| Formula | Space group | System | Method | Remark | Result |
|---|---|---|---|---|---|
| tetragonal ZnAl$_{2}$SiN$_{4}$ | No. 121 | - | ML-r2SCAN meta-GGA | without LO-TO splitting | maximum zone-center phonon frequency (no LO-TO splitting) 839 cm^-1 |
| NbCrN on α-Ga2O3(11-20) | - | - | ML-r2SCAN meta-GGA | - | interface energy E$_{int}$ -2.58 J/m² |
| ML SnSe$_{2}$ supported on Ru(10-11) | - | - | ML-r2SCAN+rVV10 | - | work of adhesion W$_{adh}$ for rigid separation 6.02 J/m² |
| monoclinic zirconium tin selenide (ZrSnSe$_{3}$) | No. 12 | Se-site vacancy | ML-r2SCAN+rVV10 with HSE06 band edges | further charges may be stable | (0/-) CTL above the VBM 0.75 eV |
| film of Pmn21 Cu2MgSiS4(010) on I-42m Cu2ZnGeS4(001) | - | - | ML-r2SCAN+rVV10 with HSE06 band edges | - | barrier height for holes going from Cu$_{2}$MgSiS$_{4}$ to Cu$_{2}$ZnGeS$_{4}$ -0.72 eV |
| HfTi2TaAu2N2 | P21/m | - | ML-r2SCAN meta-GGA | - | shear modulus μ 75 GPa |
| In$_{0.5}$Al$_{0.1875}$Ga$_{0.3125}$As/AlAs, pseudomorphic on In$_{0.9375}$Al$_{0.0625}$As(001) | - | - | ML-HSE06 with spin–orbit coupling | this method failed a lab check | barrier height for holes going from In$_{0.5}$Al$_{0.1875}$Ga$_{0.3125}$As to AlAs 0.24 eV |
| orthorhombic Ag$_{2}$TiTeS$_{2}$ | No. 36 | neutral Ag-site vacancy, Ag-rich limit | ML-r2SCAN+rVV10 | - | formation energy 0.56 eV |
| tetragonal ordered K$_{1.8}$Rb$_{1.2}$Cu$_{5}$Se$_{3}$S$_{2}$ | No. 121 | neutral K-site vacancy, K-rich limit | ML-r2SCAN+rVV10 | - | formation energy 2.58 eV |
| orthorhombic KAl$_{2}$SbO$_{6}$ | No. 63 | - | ML-GW (G0W0 from r2SCAN) | - | estimated E$_{g}$ 6.71 eV |
| Al$_{2}$O$_{3}$-La$_{2}$O$_{3}$-SiO$_{2}$ glass (molar ratio 38.9:38.1:23) | - | - | ML-HSE06 hybrid DFT | a learned potential made the glass | estimated electronic band gap taking tail states into account 5.35 eV |
| monoclinic strontium gold chromium telluride (SrAuCrTe$_{3}$) | No. 11 | (001) surface plane | ML-r2SCAN+rVV10 | - | vacuum work function 4.87 eV |